The following values are all machine-learning estimates of the named functional's results, rather than calculations or measurements. Some random noise has been added.

The estimated r²SCAN work of separation (relaxed, with the impurity staying on whichever surface gives the lower energy) for NiAl (110) on VC (001) (rock salt type) with N impurities at 1.0e15 cm⁻² between them (remark: not checked against measurements) is about 1.0 J/m².
In estimated r²SCAN+rVV10, the work of separation (relaxed, with the impurity staying on whichever surface gives the lower energy) associated with Pb (001) on Al-terminated Ti2AlN (0001) (211 MAX type) with 4.2 atoms/nm² of C where the two meet (remark: this method has passed no lab check, and failed one on pairs that react) is 0.9 J/m².
For the relaxed adhesion energy (work per area to split the interface, minimized over which surface keeps the impurity) for the Mo (110)/SiO2 (0001) (quartz structure) interface with 8.5 atoms of Cr per square nanometre (remark: not checked against measurements), the estimated r²SCAN value is about 0.1 J/m².
Estimated work of separation after relaxation for the Ag (111)/Ni2B (112) (CuAl2 type) interface after the addition of Cl impurities at 1.2e15 cm⁻² (remark: not checked against measurements) (estimated r²SCAN): about 1.55 J/m².
This section concerns a film of Ni (001) on LiTaO3 (11-20) (lithium niobate type) with an amount of C equivalent to 0.21 ML at the interface (remark: not checked against measurements), whose impurity-modified work of separation in estimated r²SCAN is 0.8 J/m².
Within the estimated r²SCAN approximation, the relaxed interfacial work of separation for IrO2 (101) (rutile type) coated with Cu3Au (111), with 3.1 atoms/nm² of H at the boundary (remark: not checked against measurements) takes the value 1.4 J/m².
For Al-terminated Nb2AlC (0001) (211 MAX type) covered first with N impurities at 5.0e14 cm⁻² and then with Au (001) (remark: this method has passed no lab check, and failed one on pairs that react), estimated r²SCAN+rVV10 gives the impurity-modified work of separation as 2.9 J/m².
The relaxed separation energy per unit area for the Pt (001)/LiTaO3 (10-10) (lithium niobate type) boundary decorated with S at 1.12 monolayer coverage (remark: this method failed a lab check: a work of adhesion's change between two substrates), according to estimated r²SCAN+rVV10, is 0.4 J/m².
Entry for the TiAl (101)/HfO2 (210) (polar orthorhombic hafnia structure) stack with 0.69 ML of S between the layers (remark: this method failed a lab check: a work of adhesion's change between two substrates): estimated r²SCAN+rVV10 work of separation (relaxed, with the impurity staying on whichever surface gives the lower energy) = about 1.3 J/m².
Property: interfacial work of separation (both surfaces relaxed, impurity retained by the one that binds it more strongly); system: Pt (111) bonded to ReO3 (110) (rhenium trioxide type) with 1.9 atoms of O per square nanometre in between (remark: this method has passed no lab check, and failed one on pairs that react); estimated r²SCAN+rVV10 value: 0.48 J/m².
The estimated r²SCAN result for the work of separation (relaxed, with the impurity staying on whichever surface gives the lower energy) of the In (101)/TiSi-terminated Ti5Si3 (0001) (Mn5Si3 type) stack with O at a coverage of 0.69 ML between the layers (remark: not checked against measurements) is 0.3 J/m².
For reference, the estimated r²SCAN work of separation (relaxed, with the impurity staying on whichever surface gives the lower energy) for the CuZn (110)/CoSi (110) (FeSi type) stack with P at 6.5 atoms per nm² between the layers (remark: not checked against measurements) is 1.07 J/m².
Based on estimated r²SCAN, the work of separation after relaxation for the Pt (111)-on-RuO2 (110) (rutile type) interface carrying H at a dose of 5.1e14 cm^-2 (remark: not checked against measurements) is estimated at 0.9 J/m².
The estimated r²SCAN prediction for the work of adhesion (energy per area to part the interface into relaxed surfaces, leaving the impurity where the energy is lower) of the Sb (0001)/Ta2Si (101) (CuAl2 type) boundary decorated with 1.33 ML of S (remark: not checked against measurements) is about 0.1 J/m².
Checked the estimated r²SCAN film-substrate work of separation (including relaxation, with the impurity remaining on the surface where it is more stable) for Pd (111) on PdCoO2 (01-12) (delafossite type) with B at 0.12 monolayer coverage between them (remark: not checked against measurements) and got 1.9 J/m².
The work of separation (relaxed separated slabs minus the joined interface, per unit area, with the impurity on its preferred side) for the Al3Sc (111)-on-TiSi2 (111) (C49 structure) interface carrying 0.62 ML of O (remark: this method has passed no lab check, and failed one on pairs that react), according to estimated r²SCAN+rVV10, is 0.85 J/m².
For an overlayer of Al3Sc (111) on YOF (0001) (rhombohedral oxyfluoride type) with an amount of H equivalent to 0.50 ML at the buried interface (remark: this method failed a lab check: a work of adhesion's change between two substrates), estimated r²SCAN+rVV10 gives the film-substrate work of separation (including relaxation, with the impurity remaining on the surface where it is more stable) as about 0.5 J/m².
